According to ML-r²SCAN+rVV10 with HSE06 band edges, Si on B's site in BPS4 [I222] (in the growth that favours it most) (remark: further charges may be stable) has a formation energy (EF = Eg/2) of 1.15 eV. According to ML-r²SCAN+rVV10 with HSE06 band edges, the Ge_Li defect in lithium indium telluride (LiInTe2) [I-42d] (under the most favorable growth conditions for the defect) (remark: further charges may be stable) has a formation energy (EF = Eg/2) of 0.94 eV. According to ML-r²SCAN with HSE06 band edges, Mg vacancy in Cu6Mg3As4S12 [R3] (in the growth that favours it most) (remark: further charges may be stable) has a formation energy (EF = Eg/2) of 0.21 eV. According to an ML model of the study of a defect (r²SCAN, against HSE06's band edges), the Ga_Al defect in Cu2Al2Se3S [C2] (remark: further charges may be stable) has a defect formation energy E_f (EF at midgap, most favorable chemical potentials) of -0.01 eV. At the ML-r²SCAN with HSE06 band edges level, the Te_O defect in Hf3TiO8 [P-1] (under the most favorable growth conditions for the defect) (remark: further charges may be stable) shows a formation energy (EF = Eg/2) of 3.62 eV. At the ML-r²SCAN with HSE06 band edges level, the Ba_Zr defect in BaZrN2 [P4/nmm] (under the most favorable growth conditions for the defect) (remark: further charges may be stable) shows a formation energy (EF = Eg/2) of 3.06 eV. According to ML-r²SCAN with HSE06 band edges, the C_N defect in InWN3 [Cmme] (under the most favorable growth conditions for the defect) (remark: further charges may be stable) has a formation energy (EF = Eg/2) of 2.65 eV. According to ML-r²SCAN with HSE06 band edges, the Al_Zn defect in wurtz-stannite Ag2ZnSiS4 (under the most favorable growth conditions for the defect) (remark: further charges may be stable) has a formation energy (EF = Eg/2) of 0.71 eV. At the ML model of the study of a defect (r²SCAN, against HSE06's band edges) level, interstitial H in InGa2AlO6 [C2/c] (remark: further charges may be stable) shows a defect formation energy E_f (EF at midgap, most favorable chemical potentials) of 0.07 eV. At the ML-r²SCAN with HSE06 band edges level, the V_As defect in Si3AsS4 [I-42m] (under the most favorable growth conditions for the defect) (remark: further charges may be stable) shows a formation energy (EF = Eg/2) of 1.07 eV. At the ML-r²SCAN with HSE06 band edges level, the V_O defect in Ra2In2O5 [Ima2] (under the most favorable growth conditions for the defect) (remark: further charges may be stable) shows a formation energy (EF = Eg/2) of -0.57 eV. According to ML-r²SCAN with HSE06 band edges, Hf-site vanadium in Hf3SiO8 [I-42m] (under the most favorable growth conditions for the defect) (remark: further charges may be stable) has a formation energy (EF = Eg/2) of 0.65 eV. According to ML-r²SCAN with HSE06 band edges, the K_i defect in potassium erbium double sulfate (KEr(SO4)2) [P2_1/c] (under the most favorable growth conditions for the defect) (remark: further charges may be stable) has a formation energy (EF = Eg/2) of 2.12 eV. At the ML-r²SCAN with HSE06 band edges level, the La_Ba defect in high-temperature barium germanate (under the most favorable growth conditions for the defect) (remark: further charges may be stable) shows a formation energy (EF = Eg/2) of -0.53 eV. At the ML model of the study of a defect (r²SCAN+rVV10, against HSE06's band edges) level, the Mg_In defect in Zn2InSbTe2 [C2] (remark: further charges may be stable) shows a defect formation energy E_f (EF at midgap, most favorable chemical potentials) of 0.33 eV. According to an ML model of the study of a defect (r²SCAN+rVV10, against HSE06's band edges), Mg on Y's site in Y2ZnS4 [Fd-3m] (remark: further charges may be stable) has a defect formation energy E_f (EF at midgap, most favorable chemical potentials) of 0.82 eV. At the ML-r²SCAN with HSE06 band edges level, the F_i defect in Y(SeO3)F [P2_1/m] (under the most favorable growth conditions for the defect) (remark: further charges may be stable) shows a formation energy (EF = Eg/2) of 0.35 eV. At the ML-r²SCAN+rVV10 with HSE06 band edges level, the V_Sc defect in ScGa7Fe2Se23 [P-1] (under the most favorable growth conditions for the defect) (remark: further charges may be stable) shows a formation energy (EF = Eg/2) of 0.71 eV. According to ML-r²SCAN with HSE06 band edges, Cr on Hf's site in Ca2Hf7O16 [R-3] (in the growth that favours it most) (remark: further charges may be stable) has a formation energy (EF = Eg/2) of 0.83 eV. According to ML-r²SCAN with HSE06 band edges, the V_Al defect in Ga12Al3BP16 [C2/m] (under the most favorable growth conditions for the defect) (remark: further charges may be stable) has a formation energy (EF = Eg/2) of 3.05 eV. According to ML-r²SCAN with HSE06 band edges, the V_Ge defect in Mg2B24Ge [P-4n2] (under the most favorable growth conditions for the defect) (remark: further charges may be stable) has a formation energy (EF = Eg/2) of 2.63 eV. At the ML-r²SCAN with HSE06 band edges level, the P_Te defect in Cu2ZnSiTeS3 [Cm] (under the most favorable growth conditions for the defect) (remark: further charges may be stable) shows a formation energy (EF = Eg/2) of 0.42 eV. At the ML-r²SCAN with HSE06 band edges level, the V_Ga defect in Ga3AlP4 [Cm] (under the most favorable growth conditions for the defect) (remark: further charges may be stable) shows a formation energy (EF = Eg/2) of 3.14 eV. At the ML-r²SCAN with HSE06 band edges level, the Ca_i defect in calcium metasilicate (CaSiO3) [Pm-3m] (under the most favorable growth conditions for the defect) (remark: further charges may be stable) shows a formation energy (EF = Eg/2) of 7.65 eV. At the ML-r²SCAN with HSE06 band edges level, the Li_i defect in AgGa3As2Se2 [P-4m2] (under the most favorable growth conditions for the defect) (remark: further charges may be stable) shows a formation energy (EF = Eg/2) of 0.66 eV. According to ML-r²SCAN with HSE06 band edges, the In_Zn defect in zinc carbonate (ZnCO3) [R-3c] (under the most favorable growth conditions for the defect) (remark: further charges may be stable) has a formation energy (EF = Eg/2) of 0.23 eV. According to ML-r²SCAN with HSE06 band edges, the O_F defect in lithium hexafluoroaluminate (Li3AlF6) [Pna2_1] (under the most favorable growth conditions for the defect) (remark: further charges may be stable) has a formation energy (EF = Eg/2) of 1.01 eV. At the ML-r²SCAN+rVV10 with HSE06 band edges level, the La_Hg defect in mercury sulfide (HgS) [F-43m] (under the most favorable growth conditions for the defect) (remark: further charges may be stable) shows a formation energy (EF = Eg/2) of 0.64 eV. At the ML-r²SCAN with HSE06 band edges level, the F_O defect in MgZnSiO4 [Imma] (under the most favorable growth conditions for the defect) (remark: further charges may be stable) shows a formation energy (EF = Eg/2) of 0.37 eV. At the ML-r²SCAN with HSE06 band edges level, the Ge_S defect in strontium trisulfide (SrS3) [P-42_1m] (under the most favorable growth conditions for the defect) (remark: further charges may be stable) shows a formation energy (EF = Eg/2) of 1.53 eV. At the ML-r²SCAN with HSE06 band edges level, the Zr_Er defect in erbium phosphate (ErPO4) [I4_1/amd] (under the most favorable growth conditions for the defect) (remark: further charges may be stable) shows a formation energy (EF = Eg/2) of 0.28 eV. According to an ML model of the study of a defect (r²SCAN+rVV10, against HSE06's band edges, with one trapped carrier's self-interaction removed), interstitial F in Sc2TeSe2 [Immm] (remark: further charges may be stable) has a defect formation energy E_f (EF at midgap, most favorable chemical potentials) of 1.20 eV.